Approximate values from a learned model (not simulated directly).

| crystal | symmetry | case | theory | remark | result |
|---|---|---|---|---|---|
| Os (0001) bonded to orthorhombic perovskite-type NaTaO₃ (001) | - | - | ML-r2SCAN+rVV10 | this method failed a lab check | work of separation 1.28 J/m² |
| Hg₂SiSe₄ | I4₁/a | selenium vacancy, in the growth that favours it most | ML-r2SCAN+rVV10 with HSE06 band edges | further charges may be stable | formation energy with Fermi level in mid gap 1.04 eV |
| ScO | P-62m | neutral O vacancy, O-rich | ML-r2SCAN meta-GGA | - | defect formation energy 6.64 eV |
| SrCu₂GeS₄ | P3₂21 | sulfur-site nitrogen | ML-r2SCAN with HSE06 band edges | further charges may be stable | transition level above valence band (0/-1) 0.62 eV |
| Bi₂₄Sb₂O₄₁(001) surface | P222 | - | ML-r2SCAN meta-GGA | - | ionization potential 5.19 eV |
| TlBi₁₆Ga₁₅O₄₈ | R3 | - | ML-r2SCAN meta-GGA | - | shear modulus 53 GPa |
| FrReO₄(101) surface | Pnma | from the bulk band edges | ML-r2SCAN meta-GGA | - | ionization potential 7.19 eV |
| CuGa₂AsS₂ | I4̄m2 | gallium-site magnesium | ML-r2SCAN with HSE06 band edges | further charges may be stable | transition level above valence band (0/-1) 0.06 eV |
| Cs₉Ag₃As₂I₆ | Pmmn | - | ML-r2SCAN+rVV10 | - | bulk modulus 13.5 GPa |
| Mg₄Ga₂N(100) surface | I4₁/amd | - | ML-r2SCAN meta-GGA | - | work function 3.69 eV |
| amorphous Si₀.₈₈La₀.₁₂O₁.₁₃₇N₀.₅₃₅ | - | - | an ML model of a learned potential | - | density 3.10 g/cm³ |
| Sm₇TmGa₈S₃O₂₁ | R3̄c | - | ML-DD-r2SCANH | 4f levels left out | estimated band gap 4.91 eV |
| Th₂GeBi₄Pd₃Rh₅(001) surface | P4mm | - | ML-r2SCAN meta-GGA | - | work function 3.98 eV |
| CaY₃Rh₈ | R3m | - | ML-r2SCAN meta-GGA | - | energy of formation -0.70 eV per atom |
| amorphous 96.1Nb₂O₅-3.9GeO₂ (mol%) | - | - | ML-r2SCAN meta-GGA | a learned potential made the glass | static dielectric constant 24.1 |
| CsK4CuAs2 | P63/mmc | - | ML-r2SCAN+rVV10 | - | mean lattice thermal conductivity with one isotope of each element at 300 K by the Boltzmann equation in r2SCAN 0.75 W/(m K) |
| CePtZn(001) surface | Pnma | - | ML-DFT (PBEsol) | - | surface energy 1.35 J/m² |
| CsCaBePH4 | P1 | - | ML-r2SCAN meta-GGA | - | mean electron mass 0.77 electron masses |
| Ba3AlAs3 | Cmce | - | ML-r2SCAN+rVV10 | - | bulk modulus 40.4 GPa |
| In₀.₆₈₇₅Ga₀.₃₁₂₅As₀.₅₆₂₅P₀.₄₃₇₅/InₓAl₁₋ₓSb (x = 0.3125) heterojunction on GaSb(001) | - | - | ML-HSE06 with spin–orbit coupling | this method failed a lab check | hole barrier from the first layer into the second -0.40 eV |
| Tl (0001) bonded to wurtzite-type BeO (112̄0) | - | - | ML-r2SCAN+rVV10 | this method failed a lab check | work of separation 0.35 J/m² |
| Al₇Cd₁₆Ag₈IrSe₃₂ | P1̄ | at 300 K | ML-r2SCAN+rVV10 | - | isotopically pure lattice thermal conductivity 0.61 W/(m K) |
| ZnₓMg₁₋ₓSe (x = 0.8125)/Hg₀.₁₈₇₅Zn₀.₃₇₅Cd₀.₁₂₅Mg₀.₃₁₂₅S heterojunction on GaAs(001) | - | - | ML-HSE06 with spin–orbit coupling | this method failed a lab check | electron barrier from the first layer into the second -0.45 eV |
| LaPt₃Be₂ | P6/mmm | - | ML-r2SCAN meta-GGA | - | bulk modulus 168 GPa |